# Predictions of a model fitted to DFT

Task: estimate the ML-r²SCAN with HSE06 band edges result for Ni5Ga3 on 4H-SiC(0001) (remark: this method failed a lab check).
Answer: n-type Schottky barrier 1.36 eV

Task: estimate the ML-r²SCAN with HSE06 band edges result for AlGaN2(000-1) covered by HfB2 (remark: this method failed a lab check).
Answer: n-type Schottky barrier 1.34 eV

Q: What does ML-r2SCAN give for the Ta host with Cl solute at T = 600 K?
A: The Gibbs free energy of grain boundary segregation is -1.94 eV.

Task: estimate the ML-r²SCAN+rVV10 with HSE06 band edges result for C2/m NbTe2(10-1) on P63/m Ba4Ta2O9(0001) (remark: this method failed a lab check).
Answer: n-type Schottky barrier 4.87 eV

Task: estimate the ML-r²SCAN+rVV10 result for Si2MoTe6 (#12).
Answer: formation enthalpy -0.08 eV atom⁻¹

Task: estimate the ML model of a dielectric-dependent hybrid + spin-orbit coupling result for the PbSnO3/LaScO3 heterojunction on a (001) BaSnO3 substrate (remark: this method failed a lab check).
Answer: valence band step from the second layer to the first layer 0.49 eV

Q: What does ML-r2SCAN give for the (101) surface of Sc4CuTl3 (P4/mmm)?
A: The E_ads of OOH (r2SCAN) is 1.45 eV.

Task: estimate the ML-r2SCAN result for Ca2PdO4 (#55).
Answer: CBM effective mass 1.49 m_0

Q: What does ML-r2SCAN give for the Tc3Mg/a-ZrO2 interface (remark: a learned potential made the glass; this method failed a lab check)?
A: The effective workfunction Φ_eff is 3.71 eV.

Q: What does ML-r²SCAN+rVV10 give for a-Hf0.89Ca0.11O1.446N0.296 (remark: a learned potential made the glass)?
A: The dens. is 9.04 g/cm³.

Q: What does ML-r²SCAN+rVV10 give for ordered SnSe0.5S0.5 (#31)?
A: The bulk modulus K is 30.5 GPa.

Task: estimate the ML-r2SCAN result for ErHf2Ga3 (001) (#44).
Answer: F adsorption energy (r2SCAN) -2.56 eV

Task: estimate the ML-r²SCAN+rVV10 result for CoNiIrGa (F-43m).
Answer: shear modulus 67 GPa

Q: What does ML-r2SCAN give for Mg3Ni8Au (#160)?
A: The formation enthalpy is -0.13 eV atom⁻¹.

Q: What does ML-r2SCAN give for V4Cr3Ru (Pmmm)?
A: The bulk modulus K is 153 GPa.

Q: What does ML-r2SCAN give for Bi2Sn3Se6 (Pnma) (at 300 K)?
A: The monoisotopic lattice thermal conductivity is 0.65 W m-1 K-1.